Q: What does ML-DFT-r2SCAN give for elpasolite Cs₂KYF₆?
A: The minimum lattice thermal conductivity is 0.56 W/(m K).

Q: What does ML-r²SCAN + SOC give for Sr14As5P3Au4 in R3m?
A: The valence spin splitting coefficient α is 0.155 eV Å.

Task: estimate the ML-r²SCAN+rVV10 result for monoclinic SbS₂ in P2₁.
Answer: vibrational free energy (600 K) -157 meV/atom

Q: What does ML-DFT-r2SCAN give for orthorhombic SrSc₆Y₆ in Immm?
A: The absorption of a small sphere in water (700 to 1350 nm) is 6.2 μm²/μm³.

Q: What does ML-r²SCAN with HSE06 band edges give for the point defect Bi_Mo in monoclinic Bi₁₄Mo₅O₃₆ in C2 (growth conditions most conducive to defect formation) (remark: further charges may be stable)?
A: The formation energy with Fermi level at valence band top (charge -1) is 3.7 eV.

Task: estimate the ML-r²SCAN + SOC result for CaNi2F6 in P-31m.
Answer: conduction spin splitting coefficient α 0.000 eV Å

Q: What does ML-r²SCAN+rVV10 give for HBrO3 in P212121?
A: The vibrational free energy (1000 K) is -162 meV/atom.

Q: What does ML-DFT-r2SCAN give for hexagonal GdNiSn in P6₃mc?
A: The hydrostatic bulk modulus is 88 GPa.